Predictions of a model fitted to DFT for real and hypothetical materials (not simulated directly)

When C₆H₁₄INO₃Zn (P1̄) is calculated with ML-r²SCAN+rVV10 shifted to the HSE06 gap, the optical birefringence at 589 nm is 0.072. When Tl₃Cs₃Si₅Se₇O₆ (Pmn2₁) is calculated with ML-r²SCAN+rVV10 shifted to the HSE06 gap, the optical birefringence at 589 nm is 0.081.